Estimates, from a fitted model

Update: NiSO3 ML-estimated polycrystalline bulk modulus is 87 GPa.
Update: tripotassium hexahydridoaluminate ML-estimated polycrystalline bulk modulus is 23.8 GPa.